Estimates for ideal, clean interfaces

{"formula": "Sb(0001) on a TiSi(110) substrate", "xc": "surrogate r²SCAN+rVV10", "remark": "this method has passed no lab check, and failed one on pairs that react", "W_sep [J m-2]": 0.94}
{"formula": "Ce(111) on a β-silicon nitride-structured Si₃N₄(101̄0) substrate", "xc": "surrogate r²SCAN+rVV10", "remark": "this method failed its lab check", "W_sep [J m-2]": 2.5}
{"formula": "body-centered cubic Nb(111)/hexagonal Na₃Sb(0001) stack", "xc": "surrogate r²SCAN+rVV10", "remark": "this method failed a lab check: work of separation", "W_sep [J m-2]": 1.2}
{"formula": "La(001) on BeO(11−20) (wurtzite structure)", "xc": "surrogate r²SCAN+rVV10", "remark": "this method failed a lab check: a work of adhesion's change between two substrates", "W_sep [J m-2]": 0.86}
{"formula": "I4/mmm NbPd3(112) on P42/mnm TaO2(110)", "xc": "surrogate r²SCAN+rVV10", "W_sep [J m-2]": 1.88}
{"formula": "I4/mmm Y2BiO2(001) on I4/mmm In(101)", "xc": "surrogate r²SCAN+rVV10", "W_sep [J m-2]": 1.99}
{"formula": "orthorhombic Pd₃B(001)/orthorhombic ZrGe₂(021) stack", "xc": "surrogate r²SCAN+rVV10", "W_sep [J m-2]": 2.49}
{"formula": "hexagonal Ho(0001)/Co2Si-type Ni₂Ge(001) stack", "xc": "surrogate r²SCAN+rVV10", "W_sep [J m-2]": 3.91}
{"formula": "Cu(111) on a TiAl-terminated Ti₃AlC(001) substrate", "xc": "surrogate r²SCAN+rVV10", "remark": "this method has passed no lab check, and failed one on pairs that react", "W_sep [J m-2]": 3.07}
{"formula": "rhombohedral ZnPdF₆(0001)/rhombohedral Y₆WO₁₂(101̄1) stack", "xc": "surrogate r²SCAN+rVV10", "W_sep [J m-2]": 2.32}
{"formula": "tetragonal Ba₂CaWO₆(110)/tetragonal BaCu₂O₂(001) stack", "xc": "surrogate r²SCAN+rVV10", "W_sep [J m-2]": 2.02}
{"formula": "zinc-blende BN(110)/tetragonal Sr₃SiO₅(101) stack", "xc": "surrogate r²SCAN+rVV10", "W_sep [J m-2]": 1.51}
{"formula": "hexagonal Ti₂GaC(0001)/tetragonal SrCu₂O₂(100) stack", "xc": "surrogate r²SCAN+rVV10", "remark": "this method failed a lab check: work of separation", "W_sep [J m-2]": 2.75}
{"formula": "cubic TmAu(110)/hexagonal ScB₂(101̄1) stack", "xc": "surrogate r²SCAN+rVV10", "W_sep [J m-2]": 2.52}
{"formula": "hexagonal YB₂(101̄0)/rhombohedral Al₄C₃(0001) stack", "xc": "surrogate r²SCAN+rVV10", "remark": "this method failed a lab check: work of separation", "W_sep [J m-2]": 3.66}
{"formula": "Ag(001) on YPO4(100) (zircon structure)", "xc": "surrogate r²SCAN+rVV10", "remark": "this method failed a lab check: a work of adhesion's change between two substrates", "W_sep [J m-2]": 0.68}